Surrogate-model predictions

When Fe on Ti's site next to Sb on Ti's site in rutile TiO2 (P42/mnm) is calculated with surrogate hybrid DFT (HSE06), the binding energy (positive if they attract) (Fe_Ti(-1) + Sb_Ti(+1) → Fe_Ti–Sb_Ti(0)) is 0.08 eV.

When a F atom occupying a N lattice site paired with a N vacancy defect in hexagonal GaN is calculated with ML-hybrid DFT (HSE06), the binding energy (positive if they attract) (F_N(+2) + v_N(+1) → F_N–v_N(+3)) is -0.69 eV.

We ran ML-hybrid DFT (HSE06) on Fe at an interstitial site paired with Li at an interstitial site in rhombohedral LaAlO3 and found that its binding energy (positive if they attract) (Fe_i(+2) + Li_i(+1) → Fe_i–Li_i(+3)) is -0.04 eV.

We ran ML-hybrid DFT (HSE06) on a Be atom occupying a Zr lattice site paired with a Na atom occupying a Zr lattice site in monoclinic ZrO2 (P2_1/c) and found that its binding energy (positive if they attract) (Be_Zr(-2) + Na_Zr(-1) → Be_Zr–Na_Zr(-3)) is 0.99 eV.

When a N atom occupying an O lattice site paired with a Ti atom occupying a Zn lattice site in wurtzite ZnO is calculated with ML-estimated hybrid DFT (HSE06), the binding energy (positive if they attract) (between neutral defects) is 2.59 eV.

When an Ag atom occupying an Al lattice site paired with H at an interstitial site in wurtzite AlN (P6_3mc) is calculated with ML-hybrid DFT (HSE06), the binding energy (positive if they attract) (Ag_Al(0) + H_i(+1) → Ag_Al–H_i(+1)) is 0.83 eV.

We ran ML-estimated hybrid DFT (HSE06) on C on Te's site next to Te on Cd's site in zinc-blende CdTe (F-43m) and found that its binding energy (positive if they attract) (C_Te(-2) + Te_Cd(0) → C_Te–Te_Cd(-2)) is 0.21 eV.

When a Ca atom occupying an Al lattice site paired with Fe at an interstitial site in B3 AlAs is calculated with estimated hybrid DFT (HSE06), the binding energy (positive if they attract) (Fermi level at the valence band's top) is 0.69 eV.

We ran ML-hybrid DFT (HSE06) on a Ta atom occupying an In lattice site paired with Cu at an interstitial site in bixbyite In2O3 and found that its binding energy (positive if they attract) (Ta_In(+2) + Cu_i(+2) → Ta_In–Cu_i(+4)) is -1.33 eV.

We ran ML-hybrid DFT (HSE06) on a Mn atom occupying a Hf lattice site paired with F at an interstitial site in polar orthorhombic HfO2 (Pca2_1) and found that its binding energy (positive if they attract) (Mn_Hf(-3) + F_i(-1) → Mn_Hf–F_i(-4)) is -0.05 eV.

When F on N's site next to Si on N's site in BN (F-43m) is calculated with surrogate hybrid DFT (HSE06), the binding energy (positive if they attract) (F_N(+2) + Si_N(-1) → F_N–Si_N(+1)) is 2.26 eV.

We ran estimated hybrid DFT (HSE06) on a Be atom occupying a Sc lattice site paired with H at an interstitial site in C-type Sc2O3 and found that its binding energy (positive if they attract) (Be_Sc(+1) + H_i(+1) → Be_Sc–H_i(+2)) is 0.58 eV.

We ran surrogate hybrid DFT (HSE06) on a hafnium–zirconium divacancy in ordered Hf0.5Zr0.5O2 (Pc) (long-range-ordered alloy) and found that its binding energy (positive if they attract) (between neutral defects) is 1.33 eV.

When a S atom occupying an O lattice site paired with F at an interstitial site in hexagonal GeO2 is calculated with ML-hybrid DFT (HSE06), the binding energy (positive if they attract) (between neutral defects) is 1.61 eV.

When a Hf atom occupying a Si lattice site paired with C at an interstitial site in α-quartz SiO2 (P3_221) is calculated with ML-predicted hybrid DFT (HSE06), the binding energy (positive if they attract) (Fermi level at the conduction band's bottom) is 1.36 eV.

When an Ag atom occupying a Mg lattice site paired with a Sn atom occupying a Mg lattice site in periclase (MgO) is calculated with ML-estimated hybrid DFT (HSE06), the binding energy (positive if they attract) (between neutral defects) is 2.75 eV.

When a Hf atom occupying a Ga lattice site paired with a Re atom occupying a Ga lattice site in beta-Ga2O3 (C2/m) is calculated with surrogate hybrid DFT (HSE06), the binding energy (positive if they attract) (between neutral defects) is 0.14 eV.

When an Al atom occupying a Ga lattice site paired with an Y atom occupying a Ga lattice site in InGaZnO4 (P2/m) (long-range-ordered alloy) is calculated with ML-predicted hybrid DFT (HSE06), the binding energy (positive if they attract) (between neutral defects) is 0.06 eV.

We ran ML-predicted hybrid DFT (HSE06) on interstitial Co next to interstitial Fe in theta-Al2O3 (C2/m) and found that its binding energy (positive if they attract) (Co_i(+2) + Fe_i(+1) → Co_i–Fe_i(+3)) is -0.85 eV.

We ran estimated hybrid DFT (HSE06) on a Be substitutional paired with vanadium at an interstitial site in cubic diamond (C) and found that its binding energy (positive if they attract) (Be_C(0) + vanadium_i(+2) → Be_C–vanadium_i(+2)) is 4.41 eV.

When interstitial Mn next to interstitial Si in diamond cubic Si (Fd-3m) is calculated with ML-estimated hybrid DFT (HSE06), the binding energy (positive if they attract) (Mn_i(0) + Si_i(-1) → Mn_i–Si_i(-1)) is 2.33 eV.

When Sr on Hf's site next to interstitial O in HfSiO4 (I41/amd) is calculated with ML-predicted hybrid DFT (HSE06), the binding energy (positive if they attract) (Sr_Hf(0) + O_i(+1) → Sr_Hf–O_i(+1)) is 1.55 eV.

We ran ML-estimated hybrid DFT (HSE06) on Sb on Si's site next to a vacancy of C in 4H-SiC (P63mc) and found that its binding energy (positive if they attract) (Fermi level at the valence band's top) is 0.04 eV.

We ran ML-predicted hybrid DFT (HSE06) on Mg on Cu's site next to Sc on Cu's site in Cu2O (Pn-3m) and found that its binding energy (positive if they attract) (Fermi level at mid-gap) is 0 eV.

We ran ML-hybrid DFT (HSE06) on interstitial Cu next to interstitial Mn in rutile SnO2 (P42/mnm) and found that its binding energy (positive if they attract) (between neutral defects) is 0.73 eV.

We ran ML-hybrid DFT (HSE06) on a vanadium atom occupying a Si lattice site paired with O at an interstitial site in zinc-blende Si0.5Ge0.5 (long-range-ordered alloy) and found that its binding energy (positive if they attract) (Fermi level at the valence band's top) is 0.49 eV.

We ran ML-estimated hybrid DFT (HSE06) on a F atom occupying an As lattice site paired with a K atom occupying an In lattice site in CuAu-I ordered In0.5Ga0.5As (long-range-ordered alloy) and found that its binding energy (positive if they attract) (Fermi level at the valence band's top) is 1.95 eV.

When Hf on Zn's site next to Ta on Zn's site in ZnTe (F-43m) is calculated with ML-estimated hybrid DFT (HSE06), the binding energy (positive if they attract) (Hf_Zn(0) + Ta_Zn(+1) → Hf_Zn–Ta_Zn(+1)) is 0.33 eV.

We ran surrogate hybrid DFT (HSE06) on Li on Be's site next to interstitial Cu in wurtzite BeO (P63mc) and found that its binding energy (positive if they attract) (Li_Be(0) + Cu_i(+2) → Li_Be–Cu_i(+2)) is 1.69 eV.

We ran surrogate hybrid DFT (HSE06) on a Ti atom occupying a Zr lattice site paired with F at an interstitial site in ZrSiO4 (I4_1/amd) and found that its binding energy (positive if they attract) (Ti_Zr(0) + F_i(0) → Ti_Zr–F_i(0)) is 0.29 eV.

When a P substitutional paired with a Pd substitutional in Ge-I is calculated with surrogate hybrid DFT (HSE06), the binding energy (positive if they attract) (P_Ge(+1) + Pd_Ge(-1) → P_Ge–Pd_Ge(0)) is 0.61 eV.

We ran surrogate hybrid DFT (HSE06) on a P atom occupying a Sn lattice site paired with a Sn antisite on the O site in alpha-SnO (P4/nmm) and found that its binding energy (positive if they attract) (Fermi level at the conduction band's bottom) is 1.65 eV.